Estimates from a network trained on simulations for materials that may not exist (not simulated directly)

Q: What does ML-r2SCAN+rVV10 give for LaSrSe3 (Cmc21, no. 36)?
A: The interband contribution to ε_2 at 1.25 eV is 1.34.